# Values estimated by a neural network for known or invented materials

RbSc2AgSe4O16 (R-3); ML-r²SCAN; Debye temp. (from avg. phonon frequency) 730 K